ML-DFT-r2SCAN gives Nb₄Ni₄Sb₇ (space group I4/mmm) a phonon contribution to the Helmholtz free energy (T = 50 K) of 28 meV/atom.
ML-r²SCAN+rVV10 gives BaSr₂ZnSe₄ (space group P6₃/mmc) a me* in the ab plane of 0.4 m0.